Machine-learning estimates (not calculations):

crystal, method, remark, work of adhesion (W_ad) [J m⁻²]
CuF(OH) (2L), ML-r2SCAN+rVV10, this method failed a lab check, 0.86